# ML estimates for real and hypothetical materials (not calculations)

## (130) Al$_{2}$CS surface (#26)
an ML model of the study of adsorption in HSE06+D4 (starting from r2SCAN's structures) results
H adsorption energy (HSE06+D4): -0.9 eV